Estimated by a model fitted to DFT

Task: estimate the ML-estimated r2SCAN result for Y(Hf) diffusing via V(Hf), q = -5 in polar orthorhombic HfO2.
Answer: diffusion barrier 2.88 eV